## Pt₅Sc (111) surface [C2/m]
ML-r²SCAN results
electron work function: 4.75 eV

## C₁₃H₈BrI₂NO [P-1], I_N, defect formation energy minimized over growth conditions
ML-r²SCAN with HSE06 band edges results
remark: further charges may be stable
defect formation energy with E_F halfway between the VBM and CBM: 2.28 eV

## amorphous Ge59Si4Te26Se11
ML-r²SCAN with HSE06's shift results
remark: a learned potential made the glass; this method failed a lab check
estimated Tauc-plot optical bandgap: 0.44 eV

## SrK₂O₂ [Pbcn], K_Sr
ML-DD-RSH-CAM results
remark: further charges may be stable
trap level E_t − E_v (0/+1): 1.33 eV

## Pd₃Ga₉Eu₃Sr₄Ba₅ [Cmmm]
ML-r²SCAN results
ΔH_f: -0.51 eV atom⁻¹

## Al₃Sc(111) on ZnF₂(100)
ML-r²SCAN+rVV10 with HSE06 band edges results
n-type barrier height: 0.99 eV

## Ge₃O₃N₂ [Immm]
ML-HSE06 results
estimated bandgap: 3.03 eV

## Co₃RaBa₂Se₆O₂₄ [R-3]
ML-HSE06 results
estimated bandgap: 4.31 eV

## AuPtBa₂ (001) surface [Amm2]
ML-r²SCAN results
surface energy: 0.35 J m⁻²

## V3Au on amorphous Al2O3
ML-r²SCAN results
remark: a learned potential made the glass; this method failed a lab check
eWF: 4.15 eV

## Au₅CuMo₂ (111) surface [P4/mmm]
ML-r²SCAN results
electron work function: 4.83 eV

## In₀.₃₇₅Ga₀.₆₂₅As/CdS heterojunction, strained to InP (001)
ML-HSE06+SOC results
remark: this method failed a lab check
conduction band offset (second layer relative to the first layer): 0.06 eV

## CuAg₅F₈ [I-4]
ML-HSE06 results
high-frequency dielectric constant: 4.05

## Hf₃ZnN₂Bi (001) surface [C2/m]
ML-r²SCAN results
electron work function: 4.21 eV

## MgCuKTe₂ (10-11) surface [P3m1]
ML-RPBE results
H adsorption energy (RPBE): 1.14 eV

## Ti₂Cu₂Si₅Sn₅ (001) surface [P4/mmm]
ML-RPBE results
H adsorption energy (RPBE): 0.23 eV

## crystalline Mo₃NbN₄ on amorphous Al₂O₃
ML-r²SCAN results
remark: a learned potential made the glass
unrelaxed work of separation: 1.53 J m⁻²

## amorphous SbTeS (atomic ratio Sb:Te:S = 28:41:31)
ML-r²SCAN+D3 results
remark: a learned potential made the glass
estimated electronic gap not counting tail states: 1.09 eV

## amorphous GeAsSe (atomic ratio Ge:As:Se = 15:18:67)
ML-r²SCAN+D3 results
remark: a learned potential made the glass
estimated electronic gap not counting tail states: 1.79 eV

## Si23CS48 [C2/m]
ML-HSE06 results
estimated bandgap: 2.93 eV

## GaLaSi₂ (10-12) surface [P-3m1]
ML-r²SCAN results
surface energy: 0.73 J m⁻²

## Gd2NCl3 [Ibam], (110) surface, from the bulk band edges
ML-r²SCAN results
valence band maximum below the vacuum level: 6.48 eV

## Na5Se4 [I-42m]
ML-r²SCAN, from the Fermi surface results
average plasma frequency ω_p: 1.96 eV

## Ga₂YZr₂ (11-23) surface [R3m]
ML-r²SCAN results
surface energy: 1.55 J m⁻²

## Bi₄Cs₆O₉ [P-1]
ML-r²SCAN results
ΔH_f: -1.45 eV atom⁻¹

## Ti₇Zr₂Gd₆O₂₇ [P1], V_O
ML-HSE06 results
remark: further charges may be stable
trap level E_t − E_v (0/+1): 4.12 eV

## amorphous AsSbSe (atomic ratio As:Sb:Se = 12:27:61)
ML-r²SCAN with HSE06's shift results
remark: a learned potential made the glass; this method failed a lab check
estimated Tauc-plot optical bandgap: 1.39 eV

## Ba(110) on Ta₂B(101)
ML-r²SCAN+rVV10 results
remark: this method failed a lab check
reversible work per unit area to separate the interface into two free surfaces: 2.01 J m⁻²

## AuMnCr₂C [Pmm2]
ML-r²SCAN results
plasma energy ħω_p: 2.64 eV

## Hf₂Cs₃As₅S₁₈ [Cc]
ML-r²SCAN+rVV10 results
estimated bandgap: 2.08 eV

## SrO₂ [P1]
ML-r²SCAN results
ε_∞ (r2SCAN): 3.00

## Ti3Cu4 on ZnO(10-10)
ML-r²SCAN results
interfacial energy per unit area (γ_int): -2.12 J m⁻²